# ML estimates (not simulated directly)

[ML-r2SCAN+rVV10] a-La0.49Hf0.41Lu0.1O1.705 (remark: a learned potential made the glass): formation energy per atom = -3.76 eV/atom
[ML-r2SCAN+rVV10] a-Ge47Se50Ti3 (remark: a learned potential made the glass): gravimetric density = 4.71 g/cm³
[ML-r2SCAN] Nb3P2 (P4/mbm): room-temperature resistivity = 58 μΩ·cm
[ML-r2SCAN+rVV10] amorphous Sn40Ga27Zn23Si10 oxide (remark: a learned potential made the glass): Young's modulus = 113 GPa